# Output of a DFT surrogate for possibly hypothetical materials

KAgHfTe3 [P2_1/m] / ML-DFT-r2SCAN / phonon free energy at 600 K -239 meV atom⁻¹
ordered TlI0.8Br0.2 [Immm] / ML-r2SCAN+rVV10 / phonon free energy at 600 K -310 meV atom⁻¹
NaScMo2O8 [C2/c] / ML-DFT-r2SCAN / phonon free energy at 600 K -46 meV atom⁻¹
C12H9N2O5PV [P21/m] / ML-r2SCAN+rVV10 / phonon free energy at 600 K 125 meV atom⁻¹
Ba2Cu2KF12 [Pa-3] / ML-DFT-r2SCAN / phonon free energy at 600 K -110 meV atom⁻¹
KBiSCl2 [Cmcm] / ML-DFT-r2SCAN / phonon free energy at 600 K -206 meV atom⁻¹
TiC4 [Pnnm] / ML-DFT-r2SCAN / phonon free energy at 600 K 48 meV atom⁻¹
NdMnPO [P4/nmm] / ML-DFT-r2SCAN / phonon free energy at 600 K -101 meV atom⁻¹
BiIO3 [P21/c] / ML-r2SCAN+rVV10 / phonon free energy at 600 K -115 meV atom⁻¹
Cu6HfO8 [Fm-3m] / ML-DFT-r2SCAN / phonon free energy at 600 K -57 meV atom⁻¹
CsYZnTe3 [Cmcm] / ML-r2SCAN+rVV10 / phonon free energy at 600 K -241 meV atom⁻¹
InAl2N3 [Cc] / ML-DFT-r2SCAN / phonon free energy at 600 K 2 meV atom⁻¹
Sn21Ge12Au7 [R-3c] / ML-DFT-r2SCAN / phonon free energy at 600 K -226 meV atom⁻¹
CeBeIrO6 [P312] / ML-r2SCAN+U / phonon free energy at 600 K -33 meV atom⁻¹
bismuth orthoarsenate [C2/c] / ML-DFT-r2SCAN / phonon free energy at 600 K -56 meV atom⁻¹
KNd2IO6 [Cmm2] / ML-DFT-r2SCAN / phonon free energy at 600 K -88 meV atom⁻¹